ML estimates for real and hypothetical materials.

1. MnSc4Se7 (space group Cm): ML-r2SCAN and r2SCAN+rVV10 static dielectric constant 26.4